Surrogate-model predictions

| crystal | method | remark | work of separation [J m⁻²] |
|---|---|---|---|
| cubic Pd(100)/SiO2(110) [I-42d] interface | ML-estimated r2SCAN+rVV10 | this method failed a lab check: work of separation | 1.6 |